# Values estimated by a neural network for possibly hypothetical materials (not calculations)

When amorphous Nd0.7Ga0.3O1.5 on Ge is calculated with ML-r2SCAN with hybrid band edges (remark: a learned potential made the glass; this method failed a lab check; 4f levels left out), the ΔE_c (Nd0.7Ga0.3O1.5 minus Ge) is 2.32 eV. We ran ML-r2SCAN+rVV10 on BaPdBi3 (No. 31) and found that its rigidity modulus is 13.9 GPa. When a Sc8Cu6Bi6Sb(001) slab (No. 4) is calculated with an ML model of the study of adsorption in HSE06 (starting from r2SCAN's structures), the OH adsorption energy (HSE06) is -1.55 eV. We ran ML-evGW0 on H29C38N2Cl3O3 (P-1) and found that its estimated band gap is 4.45 eV. We ran ML-r2SCAN with hybrid band edges on amorphous Sr0.8Y0.2O1.1 on InP (remark: a learned potential made the glass; this method failed a lab check) and found that its ΔE_c (Sr0.8Y0.2O1.1 minus InP) is 1.83 eV. We ran ML-r2SCAN+rVV10 with HSE06 band edges on S on Bi's site in K3BiP2S8 (P212121) (remark: further charges may be stable) and found that its (0/−) thermodynamic transition level above the valence band edge is 1.17 eV. We ran ML-r2SCAN with HSE06 band edges on an O-on-Cs antisite in Cs2EuP4O12 (No. 82) (in the growth that favours it most) (remark: further charges may be stable) and found that its energy of defect formation with the Fermi level at the gap centre is 1.17 eV. When Al0.875Ga0.125As/Hg0.25Cd0.75Se on ZnTe(001) is calculated with ML-HSE06 + spin-orbit coupling (remark: this method failed a lab check), the valence band offset ΔE_v (positive if lower in Hg0.25Cd0.75Se) is 0.47 eV. When a C7H5N3O(100) slab (No. 14) (from the bulk band edges) is calculated with ML-DFT (r2SCAN), the IP is 5.69 eV. When UCoGe4Te6Se5 (No. 2) is calculated with ML-r2SCAN+rVV10, the rigidity modulus is 13.0 GPa. We ran ML-r2SCAN with HSE06 band edges on V on top of diamond (001) (remark: this method failed a lab check) and found that its electron injection barrier is 3.78 eV. When NiSc2HfO6 (No. 146) is calculated with ML-r2SCAN+U, the enthalpy of formation is -3.35 eV per atom.